At the ML-r2SCAN on a learned potential's paths level, F migration by the vacancy mechanism in Al5O4(SeO3)2F3 (space group C2/m) (charge: -1, path: the easiest) shows a migration barrier of 1.81 eV.
At the ML-r2SCAN on a learned potential's paths level, F vacancy hopping in cubic Fr3RhF6 (space group Fm-3m, #225) (ion charge: 1, path: the easiest) shows a migration barrier of 0.48 eV.
According to ML-r2SCAN on a learned potential's paths, Li_i migration in orthorhombic RbLiMo3S10 (space group Pnma, #62) (ion charge: 1, path: the easiest) has a migration barrier of 0.39 eV.
At the ML-r2SCAN+rVV10 on a learned potential's paths level, Se_i migration in orthorhombic Co3Se2 (space group Aem2, #39) (ion charge: -2, path: the easiest) shows a migration barrier of 0.68 eV.
At the ML-r2SCAN on a learned potential's paths level, N_i migration in orthorhombic H25C23S2N4Cl3O11 (space group Pba2, #32) (ion charge: 1, path: the easiest) shows a migration barrier of 0.81 eV.
At the ML-r2SCAN on a learned potential's paths level, Cu_i migration in monoclinic Cu2CdSiTeS3 (space group Cm, #8) (ion charge: 1, path: the easiest) shows a migration barrier of 0.16 eV.
According to ML-r2SCAN+rVV10 on a learned potential's paths, In_i migration in monoclinic ordered In0.4Al0.6As (space group C2, #5) (ion charge: 3, path: the easiest) has a migration barrier of 0.80 eV.
At the ML-HSE06 on a learned potential's paths level, Se_i migration in cubic selenium monoxide (space group Fm-3m, #225) (ion charge: 2, path: the easiest) shows a migration barrier of 0.38 eV.